crystal	symmetry	functional	surface energy σ [J/m2]
Ba1 I2 Sb2 (114)	I4/mmm	ML-r²SCAN	0.1